Machine-learning estimates for known or invented materials (not calculations)

compound	functional	remark	work of separation (WoS) [J/m²]
R-3 MnTiO3(01-12) on Fd-3m TiW(111) [bcc (111)]	ML-r2SCAN+rVV10	this method failed a lab check	2.84
cubic CdSe (110)/SrTiO3 (110) junction	ML-r2SCAN+rVV10	this method failed a lab check	0.71
TaB2 (0001)/NaHoS2 (0001) junction	ML-r2SCAN+rVV10	this method failed a lab check	0.41
Ti3Al (0001)/TaON (100) junction	ML-r2SCAN+rVV10	this method failed a lab check	3.51
Fm-3m Al(100) on P-43m Cu3TaTe4(110)	ML-r2SCAN+rVV10	this method failed a lab check	0.85
P42/mnm GeO2(100) on R-3m RbHoS2(10-14)	ML-r2SCAN+rVV10	this method failed a lab check	0.62
P63/mmc Mg(0001) on Fm-3m Al(100)	ML-r2SCAN+rVV10	this method failed a lab check	1.54
Ni3B (011)/hexagonal Si3N4 (0001) junction	ML-r2SCAN+rVV10	this method failed a lab check	3.40
ErAuSn (100)/Bi2GeO5 (100) junction	ML-r2SCAN+rVV10	this method failed a lab check	1.70
Mo5Si3 (101)/Bi2Te2S (0001) junction	ML-r2SCAN+rVV10	this method failed a lab check	1.51
Mn3Ga (112)/AlN (11-20) junction	ML-r2SCAN+rVV10	this method failed a lab check	1.99
BaTe (100)/TiC (100) junction, coincidence cell 2	ML-r2SCAN+rVV10	this method failed a lab check	0.56
NdHg (111)/Cu (111) junction, coincidence cell 2	ML-r2SCAN+rVV10	this method failed a lab check	2.37
Sr (10-11)/Ba2BiSbO6 (10-14) junction	ML-r2SCAN+rVV10	this method failed a lab check	2.42
I4/mmm Sr2ZnN2(001) on Ia-3 In2O3(100)	ML-r2SCAN+rVV10	this method failed a lab check	1.89
Ba3V2O8 (0001)/Tc (0001) junction	ML-r2SCAN+rVV10	this method failed a lab check	1.01